Machine-learning estimates, not calculations

## germanium, (Cr_i + In_Ge) complex
ML-predicted HSE06 hybrid DFT results
binding energy (positive if they attract) (In_Ge(-1) + Cr_i(+2) → In_Ge–Cr_i(+1)): 0.82 eV

## θ-alumina (C2/m), complex formed by a vanadium interstitial defect and a nitrogen substitutional on oxygen
ML-estimated HSE06 hybrid DFT results
binding energy (positive if they attract) (N_O(-1) + vanadium_i(+2) → N_O–vanadium_i(+1)): 2.08 eV

## c-boron arsenide, (Sb_B + Li_B) complex
ML-estimated HSE06 hybrid DFT results
binding energy (positive if they attract) (Li_B(-2) + Sb_B(+2) → Li_B–Sb_B(0)): 1.66 eV

## wurtzite ZnO (P63mc), Ag on Zn's site next to a vacancy of O
surrogate HSE06 hybrid DFT results
binding energy (positive if they attract) (between neutral defects): 1.59 eV

## diamond (carbon), (Ni_i + Mg_C) complex
ML-estimated HSE06 hybrid DFT results
binding energy (positive if they attract) (Mg_C(+1) + Ni_i(+1) → Mg_C–Ni_i(+2)): 2.5 eV

## gallium arsenide, (N_i + B_Ga) complex
ML-HSE06 hybrid DFT results
binding energy (positive if they attract) (B_Ga(0) + N_i(+1) → B_Ga–N_i(+1)): 0.62 eV

## β-silicon nitride, (V_N + Lu_Si) complex
estimated HSE06 hybrid DFT results
binding energy (positive if they attract) (between neutral defects): 4.66 eV

## sinoite (disilicon dinitride oxide), (Ta_Si + N_O) complex
ML-predicted HSE06 hybrid DFT results
binding energy (positive if they attract) (N_O(-1) + Ta_Si(-1) → N_O–Ta_Si(-2)): -0.48 eV

## zinc-blende Si0.5Ge0.5, (Pt_Ge + B_Si) complex, modeled as an ordered alloy
estimated HSE06 hybrid DFT results
binding energy (positive if they attract) (between neutral defects): 0.6 eV

## cadmium telluride, (Sn_Cd + As_Cd) complex
estimated HSE06 hybrid DFT results
binding energy (positive if they attract) (Fermi level at mid-gap): 0.05 eV

## gallium nitride, (La_Ga + C_N) complex
ML-estimated HSE06 hybrid DFT results
binding energy (positive if they attract) (C_N(0) + La_Ga(0) → C_N–La_Ga(0)): 0.41 eV

## polar orthorhombic hafnium oxide (Pca21), (Na_Hf + La_Hf) complex
estimated HSE06 hybrid DFT results
binding energy (positive if they attract) (between neutral defects): 0.85 eV

## gallium phosphide, (Mg_Ga + As_P) complex
ML-estimated HSE06 hybrid DFT results
binding energy (positive if they attract) (As_P(0) + Mg_Ga(-1) + h⁺ → As_P–Mg_Ga(0)): 0.14 eV

## alpha-quartz germanium dioxide (P3121), (Y_Ge + Ti_Ge) complex
estimated HSE06 hybrid DFT results
binding energy (positive if they attract) (Fermi level at the host's own trapped hole's level): 0.32 eV

## rutile SnO2 (P42/mnm), F on O's site next to interstitial Fe
surrogate HSE06 hybrid DFT results
binding energy (positive if they attract) (F_O(+1) + Fe_i(0) → F_O–Fe_i(+1)): 0.2 eV

## tungstenite (tungsten disulfide) (P63/mmc), (V_S + Sn_W) complex
ML-estimated HSE06 hybrid DFT results
binding energy (positive if they attract) (Sn_W(0) + v_S(0) → Sn_W–v_S(0)): 0.73 eV

## monoclinic ordered Hf0.5Zr0.5O2 (Pc), (P_O + Ba_Zr) complex, modeled as an ordered alloy
ML-predicted HSE06 hybrid DFT results
binding energy (positive if they attract) (Ba_Zr(0) + P_O(+5) → Ba_Zr–P_O(+5)): 3.59 eV

## 2H-tungsten diselenide (P63/mmc), (V_Se + Na_W) complex
estimated HSE06 hybrid DFT results
binding energy (positive if they attract) (Na_W(0) + v_Se(0) → Na_W–v_Se(0)): 1.66 eV

## tetragonal hafnium silicate (I41/amd), (Nb_Hf + Ga_Si) complex
surrogate HSE06 hybrid DFT results
binding energy (positive if they attract) (between neutral defects): 3.64 eV

## 4H-SiC (P63mc), Mg on Si's site next to Se on C's site
estimated HSE06 hybrid DFT results
binding energy (positive if they attract) (Mg_Si(0) + Se_C(+2) → Mg_Si–Se_C(+2)): 1.23 eV

## hexagonal lanthanum oxide, (V_O + As_O) complex
surrogate HSE06 hybrid DFT results
binding energy (positive if they attract) (As_O(-1) + v_O(+1) → As_O–v_O(0)): 0.74 eV

## aluminum arsenide, (N_As + N_As) complex
surrogate HSE06 hybrid DFT results
binding energy (positive if they attract) (Fermi level at mid-gap): -0.22 eV

## beta-gallium oxide, (N_i + Ge_Ga) complex
ML-estimated HSE06 hybrid DFT results
binding energy (positive if they attract) (between neutral defects): 1.91 eV

## m-zirconia, (H_i + C_Zr) complex
ML-estimated HSE06 hybrid DFT results
binding energy (positive if they attract) (C_Zr(+2) + H_i(+1) → C_Zr–H_i(+3)): 0.91 eV

## diamond cubic Si (Fd-3m), N on Si's site next to Sr on Si's site
ML-predicted HSE06 hybrid DFT results
binding energy (positive if they attract) (N_Si(0) + Sr_Si(0) → N_Si–Sr_Si(0)): 2.51 eV

## anatase titanium dioxide (I41/amd), (H_i + Cr_i) complex
ML-estimated HSE06 hybrid DFT results
binding energy (positive if they attract) (Cr_i(+3) + H_i(+1) → Cr_i–H_i(+4)): -0.15 eV

## 2H-molybdenum disulfide, (Y_Mo + Y_Mo) complex
ML-HSE06 hybrid DFT results
binding energy (positive if they attract) (between neutral defects): 0.24 eV

## zinc-blende ZnS (F-43m), Sn on Zn's site next to interstitial S
surrogate HSE06 hybrid DFT results
binding energy (positive if they attract) (Sn_Zn(0) + S_i(-1) → Sn_Zn–S_i(-1)): 1.03 eV

## alpha-quartz SiO2 (P3221), Zn on Si's site next to interstitial Li
ML-HSE06 hybrid DFT results
binding energy (positive if they attract) (Zn_Si(-1) + Li_i(+1) → Zn_Si–Li_i(0)): 1.72 eV

## zircon-type ZrSiO4, (Sn_Zr + Be_Si) complex
ML-predicted HSE06 hybrid DFT results
binding energy (positive if they attract) (between neutral defects): 0.3 eV

## bixbyite In2O3 (Ia-3), Al on In's site next to Ca on In's site
ML-HSE06 hybrid DFT results
binding energy (positive if they attract) (between neutral defects): 0.44 eV

## monoclinic IGZO (P2/m), (W_In + Sc_In) complex, modeled as an ordered alloy
ML-estimated HSE06 hybrid DFT results
binding energy (positive if they attract) (Sc_In(0) + W_In(+1) → Sc_In–W_In(+1)): 0.08 eV